| crystal | symmetry | case | method | migration barrier [eV] |
|---|---|---|---|---|
| P2O5 | C2/c | O migration by the vacancy mechanism, charge: -2, path: the easiest | ML-r2SCAN on a learned potential's paths | 1.28 |
| Na3TaO4 | No. 15 | Na vacancy (V_Na) diffusion, ion charge: 1, path: the easiest | ML-r2SCAN on a learned potential's paths | 0.43 |
| BeO | F-43m | Be migration by the interstitial mechanism, charge: 2, path: the easiest | ML-r2SCAN on a learned potential's paths | 0.57 |
| Y7ScGaBi7O24 | No. 2 | Bi vacancy (V_Bi) diffusion, ion charge: 3, path: the easiest | ML-HSE06 on a learned potential's paths | 2.16 |
| CaLa2HfO6 | No. 146 | Ca vacancy (V_Ca) diffusion, ion charge: 2, path: the easiest | ML-HSE06 on a learned potential's paths | 1.97 |
| Zr3VCu2 | P4mm | Zr migration by the vacancy mechanism, path: the easiest | ML-r2SCAN on a learned potential's paths | 0.62 |
| Ba4NbPN6 | P213 | N migration by the vacancy mechanism, charge: -3, path: the easiest | ML-HSE06 on a learned potential's paths | 1.24 |
| YAlO3 | No. 206 | O vacancy (V_O) diffusion, ion charge: -2, path: the easiest | ML-r2SCAN on a learned potential's paths | 0.65 |
| TmSc2Ga2CoO9 | No. 4 | Sc vacancy (V_Sc) diffusion, ion charge: 3, path: the easiest | ML-r2SCAN on a learned potential's paths | 2.57 |
| Fr2(OH)Br | No. 11 | migration of the Br interstitial, ion charge: 2, path: the easiest | ML-HSE06 on a learned potential's paths | 0.20 |
| AgMg2LaSe4 | P63/mmc | Ag migration by the vacancy mechanism, charge: 1, path: the easiest | ML-r2SCAN+rVV10 on a learned potential's paths | 0.46 |
| Ba2TiO4 | No. 139 | Ba vacancy (V_Ba) diffusion, ion charge: 2, path: the easiest | ML-HSE06 on a learned potential's paths | 1.97 |
| AcTiO3 | No. 62 | migration of the O interstitial, ion charge: -2, path: the easiest | ML-HSE06 on a learned potential's paths | 0.24 |
| perovskite GdTiO3 | - | Gd vacancy (V_Gd) diffusion, ion charge: 3, path: the easiest | ML-r2SCAN+U on a learned potential's paths | 3.05 |
| Zn3Sn | Pmmn | Zn migration by the vacancy mechanism, path: the easiest | ML-r2SCAN on a learned potential's paths | 0.28 |
| Ga7AlP8 | F-43m | Al migration by the interstitial mechanism, charge: 3, path: the easiest | ML-r2SCAN on a learned potential's paths | 1.28 |